Calculated results with some random noise added

Sr incorporated on the Hf sublattice complexed with the H interstitial in m-HfO2 was studied in approximate HSE06 (remark: the host may rearrange around Sr_Hf–H_i(+1)), where its ε(+1/-1) − Ev equals 1.04 eV.